Estimates from a network trained on simulations for known or invented materials.

| Formula | Method | Remark | Result |
|---|---|---|---|
| crystalline IrMo on amorphous HfO2 | ML-r²SCAN | a learned potential made the glass; this method failed a lab check | effective work function 4.43 eV |
| a-Te0.85Bi0.15O1.925 | ML-r2SCAN with HSE06's shift | a learned potential made the glass; this method failed a lab check | predicted Tauc gap 3.57 eV |